film of NiAl(110) on ZnO(11−20) (wurtzite structure) / ML-r²SCAN+rVV10 with HSE06 band edges / n-type SBH: -0.1 eV